Surrogate-model predictions

[estimated HSE06] monoclinic HfO₂ (space group P2₁/c), substitutional tungsten impurity at the hafnium site adjacent to a substitutional silicon impurity at the oxygen site (WHf–SiO): binding energy of the complex (neutral defects, positive if bound) = 2.56 eV
[surrogate HSE06] 4H-SiC (space group P63mc), Cl on C's site next to N on Si's site: binding energy of the complex (Cl_C[+2] + N_Si[+1] -> (Cl_C-N_Si)[+3], positive if bound) = 1.64 eV
[ML-estimated HSE06] α-Al₂O₃, substitutional tin impurity at the aluminum site adjacent to a substitutional carbon impurity at the oxygen site (SnAl–CO): binding energy of the complex (C_O[-2] + Sn_Al[+1] -> (C_O-Sn_Al)[-1], positive if bound) = 2.7 eV
[estimated HSE06] Si, carbon interstitial adjacent to a substitutional oxygen dopant (Cᵢ–O_Si): binding energy of the complex (O_Si[0] + Cᵢ[0] -> (O_Si-Cᵢ)[0], positive if bound) = 3.1 eV